Approximate values from a learned model for known or invented materials (not first-principles results)

- Li4O6OsPt (space group No. 5): ML-HSE06 hybrid DFT estimated band gap 1.71 eV
- KNiO2 (space group No. 63): ML-GW (G0W0 from r2SCAN) estimated band gap 2.18 eV
- HfN3Nb (space group No. 62): ML-HSE06 hybrid DFT estimated band gap 0.38 eV
- copper(II) pyrophosphate (space group No. 15): ML-HSE06 hybrid DFT estimated band gap 4.30 eV
- KLaSe2 (space group No. 71): ML-HSE06 hybrid DFT estimated band gap 2.82 eV
- Al8I8O7 (space group No. 25): ML-HSE06 hybrid DFT estimated band gap 2.29 eV
- C19H20O (space group Cmc21): ML-HSE06 hybrid DFT estimated band gap 4.13 eV
- As2Cu2O11PdTe (space group No. 7): ML-HSE06 hybrid DFT estimated band gap 2.70 eV
- Y3ONS2 (space group C2/m): ML-HSE06 hybrid DFT estimated band gap 3.22 eV
- SrB2Se6 (space group Cmce): ML-G0W0 with spin-orbit coupling estimated band gap 3.22 eV
- As2GeNa2 (space group No. 72): ML-HSE06+D3 estimated band gap 1.03 eV
- Br20Cl10Cs10Ir2Ti3 (space group No. 15): ML-HSE06 hybrid DFT estimated band gap 1.66 eV
- InS3Se6 (space group No. 11): ML-HSE06 hybrid DFT estimated band gap 0.00 eV
- AlBiMnSc2 (space group No. 63): ML-HSE06 hybrid DFT estimated band gap 0.00 eV
- barium pyrosulfate (space group No. 2): ML-HSE06+D3 estimated band gap 7.47 eV
- TaCo4Ni (space group F-43m): ML-HSE06 hybrid DFT estimated band gap 0.00 eV
- Cs5F6K (space group No. 12): ML-HSE06 hybrid DFT estimated band gap 7.38 eV
- C10H11IO4Mn (space group P-1): ML-HSE06 hybrid DFT estimated band gap 3.99 eV
- C4H4Br2O4 (space group No. 156): ML-HSE06 hybrid DFT estimated band gap 5.06 eV
- LiO3Y (space group No. 57): ML-HSE06 hybrid DFT estimated band gap 5.31 eV
- Ac4Pb3S14SrZn2 (space group No. 2): ML-HSE06 hybrid DFT estimated band gap 1.71 eV
- MnScTiO5 (space group P212121): ML-HSE06+D3 estimated band gap 3.02 eV
- Ba15F24HgO4 (space group No. 8): ML-PBE0 estimated band gap 4.75 eV
- AlBa4RhZr4 (space group No. 12): ML-HSE06 hybrid DFT estimated band gap 0.00 eV
- Tl2ZnSiTe3S (space group Cm): ML-HSE06 hybrid DFT estimated band gap 1.10 eV
- Ca4GeTe5 (space group No. 139): ML-HSE06 hybrid DFT estimated band gap 1.40 eV
- Ag2KNbS4 (space group No. 40): ML-HSE06 hybrid DFT estimated band gap 2.65 eV
- MnNb2 (space group No. 139): ML-HSE06 hybrid DFT estimated band gap 0.00 eV
- AsGd13H13O (space group No. 7): ML-HSE06 hybrid DFT estimated band gap 0.00 eV
- P2S8SrU (space group No. 135): ML-HSE06 hybrid DFT estimated band gap 2.66 eV
- BeMgTe2 (space group No. 122): ML-GW (G0W0 from r2SCAN) estimated band gap 3.59 eV
- CoPd3S10Zr4 (space group No. 24): ML-HSE06 hybrid DFT estimated band gap 0.13 eV